Learned estimates of DFT results for materials that may not exist (not first-principles results):

Calculations on the In₀.₀₆₂₅Al₀.₇₅Ga₀.₁₈₇₅Sb/ZnMgTe (Zn fraction 0.75) heterojunction, strained to GaSb (110) with ML-HSE06+SOC (remark: this method failed a lab check) yield a hole barrier from the first layer into the second of 0.75 eV. Calculations on CaMg₆ZnO₈ (P4/mmm, #123) with ML-r2SCAN+U yield a hole mass of 1.17 m_e. Calculations on a (110)-oriented SnPtO₄ surface (P4̄2₁m, #113) with ML-r2SCAN+U yield an ionization energy of 7.06 eV. Calculations on C₂₆H₃₄F₄NOPPa (P1, #1) with ML-HSE06 yield a predicted band gap of 3.24 eV. With ML-r2SCAN, we obtain for amorphous ScO₀.₃₂N₀.₇₉ (remark: a learned potential made the glass) a static dielectric constant of 23.9. Calculations on one tellurium and one selenium atom with their lattice sites swapped in ordered MgSe₀.₂Te₀.₈ (I4/mmm, #139) (charge: 0) with ML-r2SCAN yield an energy to exchange two nearby atoms of -0.13 eV. Calculations on CrTiPaO₆ (Pca2₁, #29) with ML-r2SCAN+U yield a shear modulus of 88 GPa. With ML-r2SCAN+rVV10, we obtain for the (20-1) surface of AgSiSeAs2 (C2/m) a work function of 4.92 eV. With ML-HSEsol, we obtain for Zn₃TeSe₂ (Cc, #9) a predicted band gap of 2.22 eV. With ML-r2SCAN, we obtain for Ga2SiN3 (Pmn21) an energy of formation of -0.75 eV/atom. With ML-r2SCAN+rVV10, we obtain for a (112̄0)-oriented FrRb₂Br₃ surface (P3̄m1, #164) (from the bulk band edges) an ionization energy of 5.91 eV. Calculations on CdBr₂ (2L) with ML-r2SCAN+rVV10 (remark: this method failed a lab check) yield a work of separation of 0.185 J/m². Calculations on the LaSb(100)/BaMgF₄(010) interface, fit 2 with ML-r2SCAN+rVV10 with HSE06 band edges (remark: this method failed a lab check) yield an electron barrier of 2.29 eV. Calculations on Fm-3m CaO(100) on Pca21 Bi2MoO6(100) with ML-r2SCAN+rVV10 with HSE06 band edges yield a valence offset (film less substrate) of 0.32 eV. Calculations on amorphous SiO₂–Al₂O₃–TiO₂ (48.2 mol% SiO₂, 20.5 mol% Al₂O₃, 31.3 mol% TiO₂) with ML-r2SCAN (remark: a learned potential made the glass) yield a static dielectric constant of 7.9. With ML-r2SCAN, we obtain for Y2RuAg (Fm-3m) a shear modulus of 32.5 GPa. With ML-HSE06+SOC, we obtain for the SiGe (Ge fraction 0.6875)/SiSn (Sn fraction 0.09375) heterojunction, strained to GaAs₀.₈₁₂₅Sb₀.₁₈₇₅ (110) (remark: this method failed a lab check) a hole barrier from the first layer into the second of 0.27 eV. Calculations on Sc₂Se₂S (C2/m, #12) with ML-r2SCAN yield a mean linear thermal expansion at 300 K of 12.1 ppm/K. With ML-r2SCAN, we obtain for a (001)-oriented Cu₄Al₄F₂₇ surface (I4/mmm, #139) a work function of 7.14 eV. With ML-HSE06, we obtain for Sc₂Ti₃O₉ (P1̄, #2) a predicted band gap of 4.19 eV. With ML-r2SCAN+rVV10 with HSE06 band edges, we obtain for an Au(001)/X1 oxyorthosilicate-type La₂SiO₅(1̄01) stack an electron barrier of 3.55 eV. With ML-HSE06+SOC, we obtain for the Zn₀.₃₇₅Cd₀.₆₂₅S₀.₅₆₂₅Se₀.₄₃₇₅/ZnSSe (Se fraction 0.8125) heterojunction, strained to GaAs (110) (remark: this method failed a lab check) an electron barrier from the first layer into the second of 0.47 eV. With an ML model of a dielectric-dependent hybrid+SOC, we obtain for the KTaO₃/KTa₀.₂₅Nb₀.₇₅O₃ heterojunction, strained to BaGeO₃ (001) (remark: this method failed a lab check) a hole barrier from the first layer into the second of -0.13 eV. Calculations on YAsO₄ (I4₁/amd, #141) with ML-r2SCAN yield a mean linear thermal expansion at 300 K of 3.7 ppm/K.